Learned estimates of DFT results for real and hypothetical materials (not first-principles results):

Calculations on Li2BaGeSeS3 (space group Cm) with ML-r²SCAN yield a mean electron effective mass of 0.49 electron masses.

With an ML model of the study of a defect (r²SCAN, against HSE06's band edges), we obtain for an interstitial Al atom in Bi2BeO4 (space group C2) (remark: further charges may be stable) a defect's formation energy in mid-gap, under the growth that favours it of 2.03 eV.